Estimated by a model fitted to DFT

According to ML-predicted r2SCAN+rVV10, ScSi(111) with a SmRh(100) overlayer has a work of interfacial separation of 3.5 J m-2.

According to ML-predicted r2SCAN+rVV10, the GaN(11−20)/CuZn(110) interface (remark: this method failed its lab check) has a work of separation (WoS) of 1.6 J m-2.

At the ML-predicted r2SCAN+rVV10 level, Y<sub>3</sub>Ge<sub>4</sub>(001) with an YGa<sub>2</sub>(0001) overlayer shows a work of interfacial separation of 2.1 J m-2.

At the ML-predicted r2SCAN+rVV10 level, hexagonal GaN(11-20) with a LuIr<sub>2</sub>(100) overlayer (remark: this method failed a lab check: work of separation) shows a work of interfacial separation of 2.8 J m-2.

At the ML-predicted r2SCAN+rVV10 level, Fm-3m Ir2P(110) on Fm-3m Tl2PtCl6(110) (remark: this method failed a lab check: work of separation) shows a work of interfacial separation of 0.7 J m-2.

According to ML-predicted r2SCAN+rVV10, Pm-3m NdB6(111) on P-62m Pd2Ge(11-21) has a work of interfacial separation of 1.9 J m-2.

At the ML-predicted r2SCAN+rVV10 level, Ag(100) with a Hf<sub>2</sub>S(10-12) overlayer shows a work of interfacial separation of 2.5 J m-2.

At the ML-predicted r2SCAN+rVV10 level, CoPt(101) with a Mo<sub>5</sub>Si<sub>3</sub>(110) overlayer shows a work of interfacial separation of 4.1 J m-2.

According to ML-predicted r2SCAN+rVV10, Pm-3m HfIr3(110) on I4/m Ti5Se4(100) has a work of interfacial separation of 3 J m-2.

At the ML-predicted r2SCAN+rVV10 level, Ti<sub>5</sub>Al<sub>2</sub>C<sub>3</sub>(0001) with an Al(100) overlayer shows a work of interfacial separation of 4 J m-2.

At the ML-predicted r2SCAN+rVV10 level, Pnma Ni2Si(101) on I41/amd YSi2(001) shows a work of interfacial separation of 3 J m-2.

At the ML-predicted r2SCAN+rVV10 level, P4/mmm FePt(100) on Immm Sr2PdO3(001) (remark: this method failed a lab check: work of separation) shows a work of interfacial separation of 1.2 J m-2.